Q: What does ML-DFT-r2SCAN give for ZrPu₂Ca₇O₄ in C2/m?
A: The cohesive energy Ec is 4.5 eV atom⁻¹.

Q: What does ML-DFT-r2SCAN give for MgCe₂N₂Se₂ in C2/m?
A: The cohesive energy Ec is 5.2 eV atom⁻¹.

Task: estimate the ML-DFT-r2SCAN result for Mo₂GaS₂N₅ in Cm.
Answer: cohesive energy Ec 4.8 eV atom⁻¹

Q: What does ML-r²SCAN+rVV10 give for Cr2CSn2 in P-3m1?
A: The cohesive energy Ec is 4.3 eV atom⁻¹.